The following values are all machine-learning estimates of the named functional's results, rather than calculations or measurements. Some random noise has been added.

Note that the surrogate r2SCAN meta-GGA segregation energy (energy change on moving the dopant from inside the semiconductor to its most stable interface site) for a substitutional selenium atom at the boundary between SiGe(001) and a film of La0.9Ga0.1O1.5 (remark: an idealized interface; a learned potential made the glass) is -0.4 eV.
The surrogate r2SCAN+rVV10 prediction for the relaxed work of separation (cost per unit area of detaching the film, with the impurity on the more favourable face) of the interface between Ir(001) and Na2O(111) containing nitrogen at a dose of 1.2e15 cm^-2 (remark: this method failed a lab check: a work of adhesion's change between two substrates) is about 0.7 J m⁻².
Modelling the gallium-on-Si substitution sitting between the Ge0.1Si0.9O2 film and the Si(001) surface (remark: an idealized interface; a learned potential made the glass) with surrogate r2SCAN meta-GGA, one finds that the bulk-to-interface segregation energy is -0.44 eV.
Result for the Auᵢ-Oᵢ complex in silicon-I, surrogate HSE06 hybrid DFT level, binding energy of the complex for neutral defects (energy released on pairing): 0.6 eV.
For arsenic substituting for Ge at the interface of Ge(001) with an overlayer of GdSi2 (ThSi2 type) (remark: an idealized interface), the interface segregation energy expected from surrogate r2SCAN meta-GGA is -1.78 eV.
In the surrogate HSE06 hybrid DFT description of a Nb–S defect pair (Nb_{i}–S_{i}) in diamond-cubic Ge, the E_bind (positive if bound) for neutral pair from neutral constituents is about 0.9 eV.
With surrogate HSE06 hybrid DFT, the attachment energy (one extra neutral interstitial joining a neutral cluster, positive if bound) for one tungsten atom in an interstitial position trapped by a vacant site bordered by four C in substitutional positions in diamond cubic Si (Fd-3m) is about 2.7 eV.
The predicted pairing energy (neutral defects, energy cost of separating the pair) for the Br-Co pair (Br_Si–Co_Si) in Si, using surrogate HSE06 hybrid DFT, is 2.06 eV.
Turning to the Fe(i)-N(Si) associate in zinc-blende Si0.5Ge0.5 (F-43m, #216, ordered arrangement of the alloy atoms), the surrogate HSE06 hybrid DFT binding energy (positive if they attract) (between neutral defects) amounts to about 1.83 eV.
The surrogate HSE06 hybrid DFT result for the pair binding energy (neutral defects, isolated defects minus complex) of the complex formed by lithium substituting for boron and a vanadium interstitial in cubic boron arsenide (F-43m, no. 216) is 3.01 eV.
With surrogate HSE06 hybrid DFT, the binding energy (positive if they attract) (between neutral defects) for a F_Se-Y_Zn pair in zinc(II) selenide is 0.97 eV.
In the case of Pd(001) on Sr-terminated SrSnO3(010) with magnesium at a coverage of 1/4 ML between them (remark: not checked against measurements), the interfacial work of separation (both surfaces relaxed, impurity retained by the one that binds it more strongly) from surrogate r2SCAN meta-GGA is 1.34 J m⁻².
